β-Ga<sub>1.25</sub>Al<sub>0.75</sub>O<sub>3</sub>/β-Ga<sub>1.75</sub>In<sub>0.25</sub>O<sub>3</sub> on β-Al<sub>0.75</sub>Ga<sub>1.25</sub>O<sub>3</sub>(−201) by an ML model of a dielectric-dependent hybrid + spin-orbit coupling (remark: this method failed a lab check) => conduction band step from β-Al<sub>0.75</sub>Ga<sub>1.25</sub>O<sub>3</sub> to β-In<sub>0.25</sub>Ga<sub>1.75</sub>O<sub>3</sub> -0.70 eV
β-Ga<sub>0.75</sub>Al<sub>1.25</sub>O<sub>3</sub>/β-Al<sub>0.25</sub>In<sub>0.25</sub>Ga<sub>1.5</sub>O<sub>3</sub> on β-Al<sub>0.5</sub>Ga<sub>1.5</sub>O<sub>3</sub>(001) by an ML model of a dielectric-dependent hybrid + spin-orbit coupling (remark: this method failed a lab check) => conduction band step from β-Al<sub>1.25</sub>Ga<sub>0.75</sub>O<sub>3</sub> to β-Al<sub>0.25</sub>In<sub>0.25</sub>Ga<sub>1.5</sub>O<sub>3</sub> -1.17 eV
K0.5Ag0.5Ta0.5Nb0.5O3/NaSbO3 on SrTiO3(001) by an ML model of a dielectric-dependent hybrid + spin-orbit coupling (remark: this method failed a lab check) => conduction band step from K<sub>0.5</sub>Ag<sub>0.5</sub>Ta<sub>0.5</sub>Nb<sub>0.5</sub>O<sub>3</sub> to NaSbO<sub>3</sub> -0.78 eV
SrGe<sub>0.75</sub>Hf<sub>0.25</sub>O<sub>3</sub>/NaSbO<sub>3</sub> on PbHf<sub>0.75</sub>Sn<sub>0.25</sub>O<sub>3</sub>(001) by an ML model of a dielectric-dependent hybrid + spin-orbit coupling (remark: this method failed a lab check) => conduction band step from SrHf<sub>0.25</sub>Ge<sub>0.75</sub>O<sub>3</sub> to NaSbO<sub>3</sub> -2.04 eV
β-AlGaO<sub>3</sub>/β-Al<sub>0.5</sub>In<sub>0.25</sub>Ga<sub>1.25</sub>O<sub>3</sub> on β-Ga<sub>2</sub>O<sub>3</sub>(010) by an ML model of a dielectric-dependent hybrid + spin-orbit coupling (remark: this method failed a lab check) => conduction band step from β-AlGaO<sub>3</sub> to β-Al<sub>0.5</sub>In<sub>0.25</sub>Ga<sub>1.25</sub>O<sub>3</sub> -0.86 eV
Ba0.5Sr0.5TiO3/SrZrO3 on PrScO3(001) by an ML model of a dielectric-dependent hybrid + spin-orbit coupling (remark: this method failed a lab check) => conduction band step from Ba<sub>0.5</sub>Sr<sub>0.5</sub>TiO<sub>3</sub> to SrZrO<sub>3</sub> 1.80 eV
PbHfO<sub>3</sub>/KTaO<sub>3</sub> on SrZrO<sub>3</sub>(001) by an ML model of a dielectric-dependent hybrid + spin-orbit coupling (remark: this method failed a lab check) => conduction band step from PbHfO<sub>3</sub> to KTaO<sub>3</sub> -0.50 eV
KNbO<sub>3</sub>/K<sub>0.5</sub>Ag<sub>0.5</sub>Ta<sub>0.75</sub>Sb<sub>0.25</sub>O<sub>3</sub> on NaTaO<sub>3</sub>(001) by an ML model of a dielectric-dependent hybrid + spin-orbit coupling (remark: this method failed a lab check) => conduction band step from KNbO<sub>3</sub> to K<sub>0.5</sub>Ag<sub>0.5</sub>Ta<sub>0.75</sub>Sb<sub>0.25</sub>O<sub>3</sub> 0.95 eV
β-Al1.5Ga0.5O3/β-Al0.75Ga1.25O3 on β-Al0.5In0.25Ga1.25O3(010) by an ML model of a dielectric-dependent hybrid + spin-orbit coupling (remark: this method failed a lab check) => conduction band step from β-Al<sub>1.5</sub>Ga<sub>0.5</sub>O<sub>3</sub> to β-Al<sub>0.75</sub>Ga<sub>1.25</sub>O<sub>3</sub> -0.69 eV
Sr<sub>0.5</sub>Pb<sub>0.5</sub>Zr<sub>0.25</sub>Ti<sub>0.75</sub>O<sub>3</sub>/KTaO<sub>3</sub> on La<sub>0.5</sub>Bi<sub>0.5</sub>LuO<sub>3</sub>(001) by an ML model of a dielectric-dependent hybrid + spin-orbit coupling (remark: this method failed a lab check) => conduction band step from Sr<sub>0.5</sub>Pb<sub>0.5</sub>Zr<sub>0.25</sub>Ti<sub>0.75</sub>O<sub>3</sub> to KTaO<sub>3</sub> 0.06 eV
Sr<sub>0.5</sub>Pb<sub>0.5</sub>Ti<sub>0.75</sub>Ge<sub>0.25</sub>O<sub>3</sub>/KNb<sub>0.5</sub>Ta<sub>0.5</sub>O<sub>3</sub> on Ba<sub>0.5</sub>Pb<sub>0.5</sub>Zr<sub>0.5</sub>Ti<sub>0.5</sub>O<sub>3</sub>(001) by an ML model of a dielectric-dependent hybrid + spin-orbit coupling (remark: this method failed a lab check) => conduction band step from Sr<sub>0.5</sub>Pb<sub>0.5</sub>Ti<sub>0.75</sub>Ge<sub>0.25</sub>O<sub>3</sub> to KTa<sub>0.5</sub>Nb<sub>0.5</sub>O<sub>3</sub> -0.26 eV
β-AlGa<sub>0.75</sub>In<sub>0.25</sub>O<sub>3</sub>/β-AlGaO<sub>3</sub> on β-Al<sub>0.5</sub>Ga<sub>1.5</sub>O<sub>3</sub>(010) by an ML model of a dielectric-dependent hybrid + spin-orbit coupling (remark: this method failed a lab check) => conduction band step from β-AlIn<sub>0.25</sub>Ga<sub>0.75</sub>O<sub>3</sub> to β-AlGaO<sub>3</sub> 0.51 eV
KTaO<sub>3</sub>/CaZrO<sub>3</sub> on KNb<sub>0.5</sub>Sb<sub>0.5</sub>O<sub>3</sub>(001) by an ML model of a dielectric-dependent hybrid + spin-orbit coupling (remark: this method failed a lab check) => conduction band step from KTaO<sub>3</sub> to CaZrO<sub>3</sub> 2.11 eV
PbZrO<sub>3</sub>/KTaO<sub>3</sub> on KTaO<sub>3</sub>(001) by an ML model of a dielectric-dependent hybrid + spin-orbit coupling (remark: this method failed a lab check) => conduction band step from PbZrO<sub>3</sub> to KTaO<sub>3</sub> -0.34 eV
Y<sub>0.5</sub>La<sub>0.5</sub>ScO<sub>3</sub>/AgTaO<sub>3</sub> on SrTiO<sub>3</sub>(001) by an ML model of a dielectric-dependent hybrid + spin-orbit coupling (remark: this method failed a lab check) => conduction band step from La<sub>0.5</sub>Y<sub>0.5</sub>ScO<sub>3</sub> to AgTaO<sub>3</sub> -2.53 eV
β-Ga2O3/β-AlGaO3 on β-In0.25Ga1.75O3(010) by an ML model of a dielectric-dependent hybrid + spin-orbit coupling (remark: this method failed a lab check) => conduction band step from β-Ga<sub>2</sub>O<sub>3</sub> to β-AlGaO<sub>3</sub> 1.02 eV